Surrogate-model predictions

ML-r2SCAN+rVV10 run on cobalt aluminide (110)/yttrium tantalate (001) interface (remark: this method failed a lab check: work of separation) finished: work of separation = 1.02 J/m²
ML-r2SCAN+rVV10 run on tantalum ditelluride (201̄)/V₆Si₅(010) interface finished: work of separation = 1 J/m²
ML-r2SCAN+rVV10 run on C2/m Pt3Si(11-1) on Im-3m Nb(100) finished: work of separation = 4.71 J/m²
ML-r2SCAN+rVV10 run on AuSn(101̄1)/LiPb(112̄0) interface finished: work of separation = 1.24 J/m²
ML-r2SCAN+rVV10 run on pentatantalum trisilicide (110)/V₃Sb(110) interface finished: work of separation = 5.22 J/m²
ML-r2SCAN+rVV10 run on tantalum nitride (101̄0) (P6̄2m)/nickel carbide (112̄3) interface finished: work of separation = 4.22 J/m²
ML-r2SCAN+rVV10 run on SRO(010)/AlInN₂(100) [wurtzite (11-20)] interface (remark: this method failed a lab check: work of separation) finished: work of separation = 3.43 J/m²
ML-r2SCAN+rVV10 run on titanium(III) oxide (0001)/ruthenium(0001) interface finished: work of separation = 2.86 J/m²
ML-r2SCAN+rVV10 run on Pm-3m FeNi3(100) on P21/c ZnAs2(100) (remark: this method failed a lab check: work of separation) finished: work of separation = 2.31 J/m²
ML-r2SCAN+rVV10 run on Ir₄Si₅(101̄)/Pt₃Ge₂(001) interface finished: work of separation = 2.25 J/m²
ML-r2SCAN+rVV10 run on La₂BiO₂(101)/chromium aluminum carbide (0001) interface finished: work of separation = 2.23 J/m²
ML-r2SCAN+rVV10 run on iron(100)/calcium zirconate (010) interface (remark: this method failed a lab check: work of separation) finished: work of separation = 2.1 J/m²